About these data: all values are estimated by a machine-learned model of the named method and are neither calculated nor measured. Some random noise has been added.

The segregation energy (best interface site versus semiconductor bulk, negative values favour pile-up) that ML-predicted r2SCAN assigns to O at an interstitial site at the Ni2Ge/Si(110) interface (remark: an idealized interface) is -0.2 eV.
The table lists the ML-predicted r2SCAN best-site segregation energy (interface minus semiconductor interior) for a single As atom replacing Ge in the interfacial region of Gd3Si5/Ge(001) (remark: an idealized interface) as -2.0 eV.
The interfacial segregation energy obtained with ML-predicted r2SCAN for the Nb interstitial located at the Si(111)/PtIn2 boundary (remark: an idealized interface) is -2.07 eV.
ML-predicted r2SCAN interface segregation energy for In on the Si sublattice at the Si(001) face beneath a layer of NbGe2 (remark: an idealized interface): -1.54 eV.
For Mg on the Si sublattice in the interfacial region of NbCr2/Si(111) (remark: an idealized interface), we find the ML-predicted r2SCAN bulk-to-interface segregation energy to be -2.4 eV.
For the dopant segregation energy for the Sb-on-Ge substitution at the amorphous Ti0.8Zr0.2O2/Ge(001) interface (remark: an idealized interface; a learned potential made the glass), the ML-predicted r2SCAN value is about -0.7 eV.
